A fitted model's guesses for real and hypothetical materials (not first-principles results):

At the ML-r2SCAN+rVV10 with HSE06 band edges level, C on As's site in Cd2SnSiAs4 (I-4) (in the growth that favours it most) (remark: further charges may be stable) shows a formation energy for E$_F$ in the middle of the band gap of 2.69 eV.
At the ML-r2SCAN+rVV10 with HSE06 band edges level, Sn$_{\mathrm{Zn}}$ in Sn$_3$CdZn$_2$As$_6$ (No. 122) (under the most favorable growth conditions for the defect) (remark: further charges may be stable) shows a formation energy for E$_F$ in the middle of the band gap of 0.24 eV.
According to ML-r2SCAN with HSE06 band edges, interstitial H in Mg2Al4Si5O18 (Cccm) (in the growth that favours it most) (remark: further charges may be stable) has a formation energy for E$_F$ in the middle of the band gap of 1.36 eV.
At the ML-r2SCAN with HSE06 band edges level, O vacancy in KCaYSi2O7 (P21/c) (in the growth that favours it most) (remark: further charges may be stable) shows a formation energy for E$_F$ in the middle of the band gap of 0.91 eV.